Estimated by a model fitted to DFT

Crystal, Functional, Remark, Work of separation [J/m²]
iridium(110) (Fm-3m) with a Cu₃Au(110) (Pm-3m) overlayer, ML-estimated r²SCAN+rVV10, -, 5.09
MnIr(110) (P4/mmm) with a Mn₅Ge₃(10-10) (P6₃/mcm) overlayer, ML-estimated r²SCAN+rVV10, -, 3.59
beryllium oxide (10-10) (P6₃mc) with a gallium oxide (10-11) (R-3c) overlayer, ML-estimated r²SCAN+rVV10, -, 2.5
CsCuO(100) (Cmcm) with a hafnium oxide (001) (P4₂/nmc) overlayer, ML-estimated r²SCAN+rVV10, -, 1.05
Ca₃Ti₂O₇(110) (Cmc2₁) with a potassium phosphide (10-10) (P6₃/mmc) overlayer, ML-estimated r²SCAN+rVV10, -, 0.9
SrGd₂O₄(001) (Pnma) with a hafnium monosilicide (210) (Pnma) overlayer, ML-estimated r²SCAN+rVV10, this method failed a lab check: work of separation, 1.1
titanium dioxide (112) (I4₁/amd) with a rhodium(111) (Fm-3m) overlayer, ML-estimated r²SCAN+rVV10, this method failed a lab check: work of separation, 1.05
AgMg(110) on LaPO4(010) (monazite structure), ML-estimated r²SCAN+rVV10, this method failed a lab check: a work of adhesion's change between two substrates, 0.57